Properties predicted by machine learning for possibly hypothetical materials (not simulated directly).

Rb2Tl2SiTe2S2 (P-1) by ML-r²SCAN+rVV10 -> predicted bandgap 1.76 eV
tantalum containing dissolved potassium at 600 kelvin by ML-DFT-r2SCAN -> GB segregation free energy -1.77 eV
SrRh2Bi2 (I4/mmm) by ML-r²SCAN+rVV10 -> E_form -0.42 eV per atom
pentamolybdenum trisilicide deposited on α-Ga2O3(0001) by ML-r²SCAN with HSE06 band edges (remark: this method failed a lab check) -> n-type Schottky barrier height 0.65 eV